Properties predicted by machine learning for known or invented materials (not calculations).

[ML-r2SCAN+rVV10] amorphous Se50Ga23Ba14Zn13 oxide (remark: a learned potential made the glass): dens. = 4.60 g/cm³
[ML-DFT (r2SCAN)] Ca2Rh2S7 (space group Fd-3m): modulus of rigidity = 39.4 GPa
[ML-r2SCAN0] CsHS2O6F2 (space group No. 15): total (electronic + ionic) dielectric constant = 4.39
[an ML model of a dielectric-dependent hybrid+SOC] PbTiO3/LaAlO3 heterojunction, strained to CaZr0.75Ti0.25O3 (001) (remark: this method failed a lab check): VBM of PbTiO3 relative to LaAlO3 = 1.15 eV
[ML-DFT (r2SCAN)] bcc Ga (space group No. 229), dilute Ag dopant: solution energy relative to the elemental solute = 0.28 eV
[ML-DFT (r2SCAN)] Y2O2(TiO3) (space group No. 63): hole effective mass = 1.94 m_e
[ML-DFT (r2SCAN)] C10H12Cl2O4 (space group No. 14): total (electronic + ionic) dielectric constant = 4.07
[ML-DFT (r2SCAN)] ordered MgHf0.5Zr1.5O3 (space group No. 10): bulk modulus = 188 GPa
[an ML model of a learned potential] amorphous Ta45Y37Sb18 oxynitride with 29% N: dens. = 6.09 g/cm³
[ML-r2SCAN+rVV10 with HSE06 band edges] AuIn2(111) contact to 1L MoTe2 (remark: this method failed a lab check): electron injection barrier = 0.53 eV
[ML-HSE06, on the structure from r2SCAN+U] TlNbO4 (space group No. 60): ε∞ = 5.49
[ML-DFT (r2SCAN)] Ba4IrPd (space group C2/c): bulk resistivity at room temperature = 68 μΩ cm
[ML-r2SCAN+rVV10] non-crystalline Si65C13N12B10 (2.537 g/cm3) (remark: a learned potential made the glass): formation energy = 0.04 eV atom⁻¹
[ML-DFT (r2SCAN)] non-crystalline TeO2–PbO (84 mol% TeO2, 16 mol% PbO) (remark: a learned potential made the glass): low-frequency dielectric constant = 23.9
[ML-DFT (r2SCAN)] Pt3La/amorphous HfO2 interface, interfacial oxygen 7 nm⁻² (remark: a learned potential made the glass): rigid work of separation = 3.28 J/m2
[ML-r2SCAN+U] Al3Cr4GaBi4O18 (space group P-1): estimated VBM–CBM gap = 2.52 eV